compound; theory; remark; work of separation [J/m²]
Ni(001) on YB6(111) (calcium hexaboride structure); ML-r2SCAN+rVV10; this method failed a lab check; 3.3
Re(0001)/cubic perovskite-structured KMgF3(110) interface; ML-r2SCAN+rVV10; this method failed a lab check; 0.6
Pt(001)/rock salt-structured NbN(001) interface; ML-r2SCAN+rVV10; this method failed a lab check; 3.5
RuAl(110)/spinel-structured ZnGa2O4(001) interface; ML-r2SCAN+rVV10; this method failed a lab check; 1.4
Zn(0001)/rock salt-structured HfN(001) interface; ML-r2SCAN+rVV10; this method failed a lab check; 1.8
Pd(001)/CrB-structured VB(111) interface; ML-r2SCAN+rVV10; this method failed a lab check; 4.6
Mg(0001)/Ti-terminated 211 MAX-structured Ti2SnC(0001) interface; ML-r2SCAN+rVV10; this method failed a lab check; 2.7
NiAl(110) on GeO2(100) (rutile structure); ML-r2SCAN+rVV10; this method failed a lab check; 1.3
CuAu(101)/Al-terminated γ-LiAlO2-structured LiAlO2(101) interface; ML-r2SCAN+rVV10; this method failed a lab check; 1.2
Zn(0001)/bixbyite-structured Y2O3(110) interface; ML-r2SCAN+rVV10; this method failed a lab check; 1.0
Fe(110)/V-terminated aluminium diboride-structured VB2(0001) interface; ML-r2SCAN+rVV10; this method failed a lab check; 5.3
Sb(0001) on SrMoO4(112) (scheelite structure); ML-r2SCAN+rVV10; this method failed a lab check; 0.3
Cd(0001) on VSi2(0001) (C40 structure); ML-r2SCAN+rVV10; this method failed a lab check; 1.5
CuZn(110) on Y2Si2O7(110) (thortveitite structure); ML-r2SCAN+rVV10; this method failed a lab check; 0.8
W(110)/rock salt-structured KCl(001) interface; ML-r2SCAN+rVV10; this method failed a lab check; 0.4
NiAl(110)/delafossite-structured PtCoO2(11−20) interface; ML-r2SCAN+rVV10; this method failed a lab check; 2.7
Ir(111)/C40-structured TaSi2(10−11) interface; ML-r2SCAN+rVV10; this method failed a lab check; 4.6
Pd(001)/FeB-structured TiSi(210) interface; ML-r2SCAN+rVV10; this method failed a lab check; 4.4
Au(001) on BaO(001) (rock salt structure); ML-r2SCAN+rVV10; this method failed a lab check; 0.9
Pd(111)/MnP-structured NiGe(210) interface; ML-r2SCAN+rVV10; this method failed a lab check; 3.2
Rh(111)/TiSi-terminated Mn5Si3-structured Ti5Si3(0001) interface; ML-r2SCAN+rVV10; this method failed a lab check; 5.1
Ni(111)/MoSi-terminated W5Si3-structured Mo5Si3(110) interface; ML-r2SCAN+rVV10; this method failed a lab check; 4.5
Pt(111)/rock salt-structured VN(110) interface; ML-r2SCAN+rVV10; this method failed a lab check; 3.6
Co(0001)/Zr-terminated 211 MAX-structured Zr2SnC(0001) interface; ML-r2SCAN+rVV10; this method failed a lab check; 4.5
Nb(110)/tugarinovite-structured WO2(111) interface; ML-r2SCAN+rVV10; this method failed a lab check; 2.9
Nb(110)/orthorhombic perovskite-structured LaInO3(100) interface; ML-r2SCAN+rVV10; this method failed a lab check; 3.1
Al(001)/C40-structured NbSi2(11−21) interface; ML-r2SCAN+rVV10; this method failed a lab check; 2.6
CuZn(110)/O-terminated delafossite-structured PdCoO2(0001) interface; ML-r2SCAN+rVV10; this method failed a lab check; 2.9
Cu3Au(111)/scheelite-structured LiYF4(112) interface; ML-r2SCAN+rVV10; this method failed a lab check; 0.4
Tl(0001)/monoclinic tungsten trioxide-structured WO3(010) interface; ML-r2SCAN+rVV10; this method failed a lab check; 0.6
Cu(111) on BaO(001) (rock salt structure); ML-r2SCAN+rVV10; this method failed a lab check; 0.8
Li(110)/TiO2(110) (rutile type) interface; ML-r2SCAN+rVV10; this method failed a lab check; 2.5